Estimates, from a fitted model

Table. ML-estimated formation enthalpy [eV/at.].
rhombohedral TbOF, -4.21
Bi4Na12Se13, -0.92
HgIr, 0.24
TaW2, -0.05
NbMg2, 0.02
ErLi2, 0.02
SbF5, -2.26
HgSe0.92S0.08, -0.23
Rb2ErAl2Cl11, -2.19
YbHO, -2.17
Rh2N, 0.13
Lu1.69ReBi12.31O24.5, -1.57
Bi2Cu, 0.05
TiIrO4, -2.03
BaO13 (Fm-3c), -0.35
ScBr3, -1.99